Surrogate-model predictions (not first-principles results):

With ML-HSE06 + SOC, we obtain for In0.625Al0.25Ga0.125As/AlGaSb (Al fraction 0.0625) (substrate: InP(001)) (remark: this method failed a lab check) an electron barrier from the first layer into the second of 0.68 eV.
With ML-HSE06 + SOC, we obtain for AlGaAs (Al fraction 0.8125)/AlAs0.3125P0.5Sb0.1875 (substrate: GaSb(001)) (remark: this method failed a lab check) an electron barrier from the first layer into the second of -0.16 eV.
With ML-HSE06 + SOC, we obtain for Ge/Al0.625Ga0.375As0.5Sb0.5 (substrate: GaAs(110)) (remark: this method failed a lab check) an electron barrier from the first layer into the second of -0.03 eV.
Calculations on InAsSb (Sb fraction 0.125)/AlSb (substrate: InP(001)) with ML-HSE06 + SOC (remark: this method failed a lab check) yield an electron barrier from the first layer into the second of 1.03 eV.
Calculations on InGaAs (In fraction 0.625)/InAlP (In fraction 0.75) (substrate: AlAs0.125Sb0.875(001)) with ML-HSE06 + SOC (remark: this method failed a lab check) yield an electron barrier from the first layer into the second of 0.73 eV.
With ML-HSE06 + SOC, we obtain for In0.25Ga0.75P/Al0.3125Ga0.6875As on In0.25Al0.75As(001) (remark: this method failed a lab check) an electron barrier from the first layer into the second of -0.02 eV.
With ML-HSE06 + SOC, we obtain for GaAsSb (Sb fraction 0.375)/In0.25Al0.75As0.5Sb0.5 (substrate: InP(001)) (remark: this method failed a lab check) an electron barrier from the first layer into the second of 0.59 eV.
Calculations on Al0.0625Ga0.9375As0.5625Sb0.4375/MgSSe (Se fraction 0.625) (substrate: GaSb(001)) with ML-HSE06 + SOC (remark: this method failed a lab check) yield an electron barrier from the first layer into the second of 0.73 eV.
With ML-HSE06 + SOC, we obtain for InAlP (In fraction 0.5)/In0.25Al0.25Ga0.5P (substrate: AlP0.75Sb0.25(001)) (remark: this method failed a lab check) an electron barrier from the first layer into the second of 0.04 eV.
Calculations on Si0.5625Ge0.34375Sn0.09375/SiGe (Ge fraction 0.25) (substrate: Si(001)) with ML-HSE06 + SOC (remark: this method failed a lab check) yield an electron barrier from the first layer into the second of -0.01 eV.
Calculations on In0.3125Ga0.6875As/InP0.1875Sb0.8125 on In0.375Al0.625As(001) with ML-HSE06 + SOC (remark: this method failed a lab check) yield an electron barrier from the first layer into the second of 0.22 eV.
Calculations on In0.25Al0.75As0.875Sb0.125/CdSSe (Se fraction 0.625) (substrate: InAs(001)) with ML-HSE06 + SOC (remark: this method failed a lab check) yield an electron barrier from the first layer into the second of -0.74 eV.
With ML-HSE06 + SOC, we obtain for Cd0.5Mg0.5S0.9375Se0.0625/In0.3125Ga0.6875As0.9375P0.0625 (substrate: GaAs(001)) (remark: this method failed a lab check) an electron barrier from the first layer into the second of -0.19 eV.
With ML-HSE06 + SOC, we obtain for Zn0.4375Mg0.5625S0.6875Te0.3125/Cd0.375Mg0.625S0.875Te0.125 (substrate: In0.75Al0.25P0.9375Sb0.0625(110)) (remark: this method failed a lab check) an electron barrier from the first layer into the second of -0.29 eV.
With ML-HSE06 + SOC, we obtain for AlGaP (Al fraction 0.125)/AlGaAs (Al fraction 0.5) (substrate: AlP(001)) (remark: this method failed a lab check) an electron barrier from the first layer into the second of -0.11 eV.
With ML-HSE06 + SOC, we obtain for InGaAs (In fraction 0.6875)/HgCdSe (Hg fraction 0.6875) (substrate: GaSb(001)) (remark: this method failed a lab check) an electron barrier from the first layer into the second of -0.35 eV.